Properties predicted by machine learning for known or invented materials (not calculations):

[ML-r2SCAN+rVV10 with HSE06 band edges] Fe(110) coating on MoO3(100): electron injection barrier = 0.38 eV
[ML-r2SCAN+rVV10 with HSE06 band edges] TiN(001) coating on polar orthorhombic hafnia-structured ZrO2(210): electron injection barrier = 1.27 eV